Compound; Theory; Remark; Effective work function [eV]
crystalline Hf3YN4/a-SiO2 interface; ML-DFT (r2SCAN); "a learned potential made the glass; this method failed a lab check"; 4.21
PtLa/a-HfO2 interface; ML-DFT (r2SCAN); "a learned potential made the glass; this method failed a lab check"; 3.39
Re3Ru/a-Al2O3 interface; ML-DFT (r2SCAN); "a learned potential made the glass; this method failed a lab check"; 4.32
WTl/a-ZrO2 interface; ML-DFT (r2SCAN); "a learned potential made the glass; this method failed a lab check"; 4.06
largely disordered LaRu/a-HfSiO4 interface; ML-DFT (r2SCAN); "a learned potential made the glass; this method failed a lab check"; 3.62
Cr3Hf/a-SiO2 interface; ML-DFT (r2SCAN); "a learned potential made the glass; this method failed a lab check"; 3.79
crystalline Mo3WC4/a-HfO2 interface; ML-DFT (r2SCAN); "a learned potential made the glass; this method failed a lab check"; 4.32
BiCo/a-Al2O3 interface, with 2 O/nm² at the interface; ML-DFT (r2SCAN); "a learned potential made the glass; this method failed a lab check"; 4.66
Nb3Zn/a-ZrO2 interface; ML-DFT (r2SCAN); "a learned potential made the glass; this method failed a lab check"; 3.94
MgTc/a-ZrO2 interface; ML-DFT (r2SCAN); "a learned potential made the glass; this method failed a lab check"; 3.56
Os3Ir/a-Al2O3 interface; ML-DFT (r2SCAN); "a learned potential made the glass; this method failed a lab check"; 4.70
crystalline RhTiN2/a-HfSiO4 interface; ML-DFT (r2SCAN); "a learned potential made the glass; this method failed a lab check"; 4.30